Machine-learning estimates, not calculations

formula & theory & remark & work of separation [J/m²] \\
\hline
cubic YMg (100)/trigonal Mg$_{4}$Ta$_{2}$O$_{9}$ (0001) interface & ML-estimated r²SCAN+rVV10 & this method failed a lab check: work of separation & 1.2 \\
orthorhombic Pd$_{2}$B (101)/cubic FeNi$_{3}$ (110) interface & ML-estimated r²SCAN+rVV10 & - & 3.7 \\